Estimates, from a fitted model

Columns: ML-estimated highest zone-centre phonon frequency [cm⁻¹]; ML-estimated atomic volume Ω [Å³/atom]; ML-estimated Debye temperature [K]; ML-estimated volume modulus [GPa]; ML-estimated Young's modulus E [gigapascals]
Ni₂NCl 700 13.45 320 72 95
CKOP 1900 20.8 230 16.5 20.6
Se₀.₀₆O₀.₉₄ 1500 15.21 210 8.5 15.0
Ag₂Ca(GeO₃)₂ 840 14.01 300 85 68
RbEuPdO₃ 590 15.88 290 86 95
RbBC 1300 15.71 470 73 142
BF₀.₇₅Cl₂.₂₅ [P6₃/m, No. 176] 1100 23.8 150 5.5 8.3
Ca₂As₁.₇₇P₀.₂₃O₇ 1000 13.14 460 91 108
CaIn₂Sb₂ 190 30.9 210 44.2 60
SrReH9 2100 9.66 320 26.5 44.5
La₂CdO₄ 550 16.20 340 112 121
La2Na0.24Ni0.76O4 [I4/mmm] 720 13.72 390 129 161
ZrRuO₄ 730 10.96 540 226 238
CaIr₀.₆Pt₀.₄O₃ 680 11.39 380 168 168
BaPr₂Ir₂O₇ 660 13.83 340 142 150
Ti1.2Sn0.8S3 [R-3c] 380 20.5 290 45.9 68
HoSCl 320 25.9 220 36.9 52
Ca₀.₄₆O₃Sr₀.₅₄Ti₀.₅Zr₀.₅ 820 12.48 550 154 237
Ni(SbS₂)₂ 350 21.6 220 33.5 41.3
CaIr0.75Pt0.25O3 690 11.51 380 165 162
Zr₂Te₃Se 240 28.4 190 32.8 51
CuSb(PSe₃)₂ 450 24.5 180 29.9 32.7
C₀.₉₇Au₀.₀₃ 1700 9.26 780 128 235
GdNdB₂O₆ 1200 11.62 480 146 156